Estimated by a model fitted to DFT

## ThO2(110) on top of K3As(0001)
surrogate r2SCAN+rVV10 results
work of separation: 0.6 J/m²

## R-3m CuGaO2(01-12) on P63/mmc YCuO2(11-22)
surrogate r2SCAN+rVV10 results
work of separation: 1.2 J/m²

## ZrGeTe4(010) on top of MgI2(0001)
surrogate r2SCAN+rVV10 results
work of separation: 0.15 J/m²

## CdTe(100) on top of HfGeO4(001)
surrogate r2SCAN+rVV10 results
work of separation: 0.41 J/m²